Neural-network predictions:

ML-r2SCAN+rVV10 with HSE06 band edges run on ordered Hg0.5Mg0.5S in Pna2_1, antisite magnesium on the mercury sublattice, growth conditions most conducive to defect formation (remark: further charges may be stable) finished: formation energy ΔE_f with the Fermi level at the center of the bandgap = 0.0 eV
ML-r2SCAN+rVV10 run on Pm-3m Ca3BiN(110) on R-3m CsICl2(11-20) (remark: this method failed a lab check) finished: work of separation W_sep = 1.1 J/m^2
ML-r2SCAN run on Ge2O3 in P2_1/c, neutral vacant oxygen site, μ_O at the O-rich limit finished: defect formation energy = 3.9 eV
ML-r2SCAN+rVV10 run on Ba2CaTe3 in Fddd finished: enthalpy of formation = -2.0 eV atom⁻¹
ML-r2SCAN with HSE06's shift run on amorphous GeTeSe (atomic ratio Ge:Te:Se = 24:19:57) (remark: a learned potential made the glass; this method failed a lab check) finished: predicted optical band gap (Tauc) = 1.3 eV
ML-r2SCAN with HSE06 band edges run on Mo3S4/Si(100) interface, with Cl segregation (remark: this method failed a lab check) finished: Schottky barrier Φ_n = 0.5 eV
ML-r2SCAN run on Ca3SnAu in Cmcm finished: modulus of elasticity in shear = 21 GPa
ML-r2SCAN run on (100)-oriented C2Ca3 surface in C2/m finished: E_vac − E_F = 3.0 eV